Task: estimate the ML-r2SCAN+rVV10 result for orthorhombic Zr<sub>6</sub>ZnAuC<sub>2</sub>(150) surface (Cccm).
Answer: surface energy 2.2 J/m²